Estimates from a network trained on simulations for materials that may not exist.

| Formula | Functional | Density (d) [g/cm^3] |
|---|---|---|
| amorphous As27Te17Al10Se46 | an ML model of a learned potential | 4.5 |
| a-GeTiScO<sub>x</sub>N<sub>y</sub> (Ge:Ti:Sc = 74:20:6, O:N = 76:24) | an ML model of a learned potential | 3.9 |
| a-Nb<sub>0.49</sub>Ga<sub>0.15</sub>Si<sub>0.3</sub>Se<sub>0.06</sub> | an ML model of a learned potential | 4.5 |
| a-Si<sub>0.77</sub>Sc<sub>0.18</sub>Ta<sub>0.05</sub>O<sub>1.935</sub> | an ML model of a learned potential | 2.6 |
| amorphous Si98Y2 oxynitride with 10% N | an ML model of a learned potential | 2.4 |
| a-AlSiScMgO<sub>x</sub>N<sub>y</sub> (Al:Si:Sc:Mg = 40:33:23:4, O:N = 87:13) | an ML model of a learned potential | 3.0 |
| amorphous Si91Mg5La4 oxynitride with 22% N | an ML model of a learned potential | 2.7 |
| a-Si<sub>0.91</sub>Sc<sub>0.05</sub>Mg<sub>0.04</sub>O<sub>1.935</sub> | an ML model of a learned potential | 2.2 |
| a-Si<sub>0.46</sub>Al<sub>0.43</sub>Ta<sub>0.11</sub>O<sub>1.84</sub> | an ML model of a learned potential | 3.0 |
| amorphous Si58Al29Ta13 oxide | an ML model of a learned potential | 3.0 |
| a-Ge<sub>0.14</sub>As<sub>0.27</sub>Se<sub>0.59</sub> | an ML model of a learned potential | 4.1 |
| a-Si<sub>0.46</sub>Mg<sub>0.41</sub>Ti<sub>0.13</sub>O<sub>1.59</sub> | an ML model of a learned potential | 2.7 |
| a-Ga<sub>0.13</sub>Sb<sub>0.12</sub>S<sub>0.75</sub> | an ML model of a learned potential | 3.1 |
| a-As<sub>0.57</sub>S<sub>0.43</sub> | an ML model of a learned potential | 3.4 |
| amorphous Ga46Se54 | an ML model of a learned potential | 4.5 |
| a-Al<sub>0.58</sub>Ta<sub>0.29</sub>Si<sub>0.13</sub>O<sub>1.855</sub> | an ML model of a learned potential | 4.4 |
| a-Ga<sub>0.38</sub>Si<sub>0.34</sub>Sc<sub>0.23</sub>Hf<sub>0.05</sub>O<sub>1.695</sub> | an ML model of a learned potential | 3.6 |
| a-Ge<sub>0.17</sub>Si<sub>0.16</sub>Te<sub>0.14</sub>Se<sub>0.53</sub> | an ML model of a learned potential | 3.9 |
| amorphous Si79Sc21 oxynitride with 18% N | an ML model of a learned potential | 2.6 |
| a-Si<sub>0.42</sub>La<sub>0.35</sub>Al<sub>0.13</sub>Ti<sub>0.1</sub>O<sub>1.76</sub> | an ML model of a learned potential | 4.1 |
| amorphous As86Al14 oxide | an ML model of a learned potential | 3.4 |
| a-Ge<sub>0.35</sub>Si<sub>0.1</sub>S<sub>0.55</sub> | an ML model of a learned potential | 2.9 |
| amorphous Al51Si49 oxynitride with 40% N | an ML model of a learned potential | 2.8 |
| a-Ga<sub>0.62</sub>As<sub>0.05</sub>Te<sub>0.33</sub> | an ML model of a learned potential | 5.1 |